Estimated by a model fitted to DFT

| formula | space group | case | method | result |
|---|---|---|---|---|
| corundum (Al2O3) | - | first-neighbour pair formed by interstitial Ni and a single O interstitial | surrogate HSE06 | charge-conserving binding energy for Ni_i(0) + O_i(-2) → Ni_i–O_i(-2) 0.71 eV |
| bixbyite In2O3 | Ia-3 | complex of silicon replacing an oxygen atom and substitutional zirconium on the indium sublattice | ML-HSE06 | fixed-charge binding energy for Si_O(+6) + Zr_In(+1) → Si_O–Zr_In(+7) -1.76 eV |
| wurtzite ZnO | P63mc | Ga in place of one O atom beside a Ga_O substitution | surrogate HSE06 | binding energy (positive if they attract) (Ga_O(+1) + Ga_O(+1) → Ga_O–Ga_O(+2)) 1.46 eV |
| polar orthorhombic HfO2 | - | Re replacing a Hf atom next to an Y_Hf substitution | ML-predicted HSE06 | binding energy (positive if they attract) (Fermi level at the conduction band's bottom) -0.46 eV |
| monoclinic ZrO2 | P21/c | substitutional Y on the Zr site as a nearest neighbour of the W-on-Zr substitution | ML-predicted HSE06 | binding energy of the -1 complex 0.11 eV |
| MgO | Fm-3m | substitutional B on the Mg site in the first coordination shell of P at a site normally held by Mg | ML-estimated HSE06 | binding energy for all-neutral constituents 3.12 eV |
| α-quartz GeO2 | - | single S atom replacing O in the first coordination shell of Y at a site normally held by Ge | surrogate HSE06 | binding energy (positive if they attract) (S_O(+2) + Y_Ge(+1) → S_O–Y_Ge(+3)) 3.02 eV |
| AlN | - | Ca dopant on an Al site complexed with an interstitial vanadium atom | ML-predicted HSE06 | E_bind (energy cost of separating the pair) for Ca_Al (q = -1) + vanadiumᵢ (q = +2) → (Ca_Al–vanadiumᵢ) (q = +1) 1.5 eV |
| wurtzite GaN | P63mc | Ag_Ga substitutional defect with the Fe-on-Ga substitution as its nearest neighbour | ML-estimated HSE06 | binding energy (positive if they attract) (Fermi level at mid-gap) 0.31 eV |
| zinc-blende SiGe | F-43m | H at an interstitial site in the first coordination shell of the Al_Ge substitutional defect, an ordered alloy | estimated HSE06 | Fermi-level-dependent binding energy at mid-gap 0.67 eV |
| cubic Sc2O3 | - | 1NN complex of a single Ni interstitial with one Ni atom in an interstitial position | ML-estimated HSE06 | defect-pair binding energy for Ni_i(-1) + Ni_i(-1) → Ni_i–Ni_i(-2) 0.76 eV |
| β-Ga2O3 | - | substitutional S on the O sublattice paired with a N atom at an interstitial site | estimated HSE06 | binding energy in the neutral charge state -0.12 eV |
| zinc-blende ZnS | - | extra, interstitial Fe atom beside F substituting for S | ML-HSE06 | binding energy (attraction positive) for F_S(+1) + Fe_i(0) → F_S–Fe_i(+1) 0.54 eV |
| sinoite (Si2N2O) | - | Se_O-Y_Si complex | ML-estimated HSE06 | binding energy (Fermi level at the valence band's top) 3 eV |
| sphalerite-type CdTe | - | nearest-neighbor pair of a H interstitial and a Ta atom occupying a Cd site | surrogate HSE06 | binding energy when E_F lies at the valence band's top -0.17 eV |
| diamond cubic Si | - | In on Si's site next to Ti on Si's site | estimated HSE06 | binding energy (positive if they attract) (Fermi level at mid-gap) 0.13 eV |